None of the values below was calculated or measured; each is a machine-learned estimate of what the named method would yield. Some random noise has been added.

The surrogate DFT-r2SCAN functional places the dopant segregation energy for the YGe/Si(001) heterointerface hosting interstitial carbon (remark: an idealized interface) at -2.3 eV.
For interstitial aluminum trapped by the dopant-decorated vacancy Ga3V in Si-I, surrogate DFT-HSE06 gives the interstitial binding energy (relative to the existing neutral cluster and a distant neutral interstitial, positive if bound) as about 3.9 eV.
Using surrogate DFT-HSE06, we find that the E_b (positive if bound) for neutral pair from neutral constituents for a scandium-for-germanium substitution next to a boron interstitial defect in zinc-blende SiGe (an ordered alloy) is 4.6 eV.
For the film-substrate work of separation (including relaxation, with the impurity remaining on the surface where it is more stable) of the Ag(111)/Fe2P-structured Pd2Si(11-21) interface after the addition of 2.8 atoms/nm² of chlorine (remark: not checked against measurements), surrogate DFT-r2SCAN yields about 0.72 J m-2.
As for the complex formed by an interstitial chromium atom and an interstitial zinc atom in ordered Hf0.5Zr0.5O2 (Pc, no. 7, ordered alloy), the binding energy for neutral defects (energy released on pairing) with surrogate DFT-HSE06 comes out at 0.69 eV.
Modelling the Ag–Na complex (Ag_In–Na_Zn) in InGaZnO4 (indium gallium zinc oxide) (P2/m, atomically ordered alloy) with surrogate DFT-HSE06, one finds that the binding energy E_b (energy released on pairing) for neutral pair from neutral constituents is 0.1 eV.
Result for a nearest-neighbor As<sub>Ge</sub>–Cd<sub>Ge</sub> pair in germanium (Ge), surrogate DFT-HSE06 level, binding energy (positive if they attract) (between neutral defects): 1.90 eV.
Question: For a single hydrogen interstitial held at a dopant-vacancy complex of composition SV in diamond-cubic Ge (Fd-3m), what is the interstitial detachment energy (cost of moving the added interstitial far from the cluster, all species neutral) in surrogate DFT-HSE06? Answer: 2.04 eV.
The total binding energy (neutral cluster relative to all its separate neutral parts, positive if bound) that surrogate DFT-HSE06 assigns to the dopant-decorated vacancy P3V in diamond-cubic germanium is about 4.37 eV.
What does surrogate DFT-r2SCAN give for the dopant segregation energy (best interface site relative to the semiconductor interior, negative if the interface is preferred) of the Mg (hcp)/Si(111) heterointerface hosting aluminum at a site normally held by Si (remark: an idealized interface)? -1.0 eV.
Going by surrogate DFT-r2SCAN, the interface segregation energy (lowest-energy interface site minus semiconductor bulk site) for aluminum substituting for Si at the junction of Lu3Si5 (AlB2 type with ordered vacancies) and Si(111) (remark: an idealized interface) should be about -1.2 eV.
We report the surrogate DFT-r2SCAN interfacial work of separation (both surfaces relaxed, impurity retained by the one that binds it more strongly) for the Mo(110)/X1 oxyorthosilicate-structured La2SiO5(-101) stack with aluminum impurities at 6.2e14 cm⁻² between the layers (remark: not checked against measurements) as about 0.9 J m-2.
The surrogate DFT-HSE06 data give the binding energy (positive if they attract) (between neutral defects) for a substitutional H atom adjacent to a substitutional Te atom (H(Ge)–Te(Ge)) in diamond-cubic germanium as 2.5 eV.
[surrogate DFT-r2SCAN] The relaxed separation energy per unit area for Pd(111) on X2 oxyorthosilicate-structured Y2SiO5(001) with 1.3e15 zirconium atoms per square centimetre where the two meet (remark: not checked against measurements) is about 1.1 J m-2.
For a scandium–zinc defect pair (Scᵢ–Zn_Mo) in 2H-molybdenum disulphide, surrogate DFT-HSE06 gives the E_bind (neutral pair from neutral constituents, positive = bound) as 3.7 eV.
